crystal & symmetry & functional & mean sound speed [km/s] \\
\hline
Ca$_{3}$Ti$_{2}$ZrN$_{6}$ & C2/m, No. 12 & ML-DFT (r2SCAN) & 6.1 \\
Ti$_{2}$NbRh$_{5}$ & Pbam, No. 55 & ML-DFT (r2SCAN) & 3.1 \\
ordered CrSb$_{0.5}$P$_{0.5}$ & Fm$\bar{3}$m, No. 225 & ML-DFT (r2SCAN) & 3.1 \\
Zr$_{4}$I & P6$_{3}$/mmc, No. 194 & ML-DFT (r2SCAN) & 2.6 \\
double perovskite Ca$_{2}$GaNbO$_{6}$ & - & ML-DFT (r2SCAN) & 5.0 \\
CaCr2RhAl3Ge2 & Amm2 & ML-DFT (r2SCAN) & 3.9 \\
WMnCu$_{4}$ & F$\bar{4}$3m, No. 216 & ML-DFT (r2SCAN) & 3.1 \\
Ba$_{2}$BeCdSi$_{2}$Sb$_{4}$ & Ibam, No. 72 & ML-r2SCAN+rVV10 & 2.2 \\
CaZn2Cd3Si6Sb12 & Cmmm & ML-r2SCAN+rVV10 & 2.4 \\
Pt$_{6}$BiSb & Amm2, No. 38 & ML-DFT (r2SCAN) & 1.3 \\
C4F8MnN2O6 & C2/c & ML-r2SCAN+U+rVV10 & 1.9 \\
SrAg$_{3}$O & Cm, No. 8 & ML-DFT (r2SCAN) & 1.9 \\